Machine-learning estimates, not calculations

orthorhombic hafnium oxide (HfO2) (Pca2_1, #29), interstitial vanadium atom paired with hafnium-site tin; ML-estimated HSE; binding energy E_b for Fermi energy at the conduction band edge (> 0 is attractive) -0.09 eV